Estimates for ideal, clean interfaces

Zr5Al3C(10-10) (P63/mcm) on a LaRh2(100) (Fd-3m) substrate | surrogate r2SCAN+rVV10 | work per unit area to separate the interface into two free surfaces 3.68 J m-2
BaZnO2(10-10) (P3121) on a BaZnOS(110) (Cmcm) substrate | surrogate r2SCAN+rVV10 | work per unit area to separate the interface into two free surfaces 1.93 J m-2